bilayer ZnS by ML-r²SCAN+rVV10 (remark: this method failed a lab check) => separation work 0.356 J m-2
two-layer AlTeI by ML-r²SCAN+rVV10 (remark: this method failed a lab check) => separation work 0.187 J m-2
two-layer LiCN2H3 by ML-r²SCAN+rVV10 (remark: this method failed a lab check) => separation work 0.283 J m-2
bilayer NiS2 by ML-r²SCAN+rVV10 (remark: this method failed a lab check) => separation work 0.448 J m-2
bilayer ZnIn2Te4 (group 160) by ML-r²SCAN+rVV10 (remark: this method failed a lab check) => separation work 0.282 J m-2
bilayer Pd5InI2 by ML-r²SCAN+rVV10 (remark: this method failed a lab check) => separation work 0.408 J m-2
two-layer Li2Ti(OH)6 by ML-r²SCAN+rVV10 (remark: this method failed a lab check) => separation work 0.527 J m-2
two-layer HfTiSe4 by ML-r²SCAN+rVV10 (remark: this method failed a lab check) => separation work 0.306 J m-2
bilayer FePSe4 by ML-r²SCAN+rVV10 (remark: this method failed a lab check) => separation work 0.256 J m-2
two-layer Ca2CdO2I2 by ML-r²SCAN+rVV10 (remark: this method failed a lab check) => separation work 0.258 J m-2
bilayer LuAg2S4 by ML-r²SCAN+rVV10 (remark: this method failed a lab check) => separation work 0.392 J m-2
bilayer Zr2PTe2 by ML-r²SCAN+rVV10 (remark: this method failed a lab check) => separation work 0.361 J m-2